These calculated values have been blurred a little, so none is exact

1. α-quartz SiO2 (P3221), nearest-neighbor pair of interstitial O and a Ge_Si substitution: approximate HSE06 ε(+2/+1) above the valence band maximum 0.74 eV
2. baddeleyite-type HfO2, Sc_Hf-V_O complex: approximate HSE06 (remark: at or just beyond a band edge in HSE06) transition level for -2/-3 relative to the VBM 6.01 eV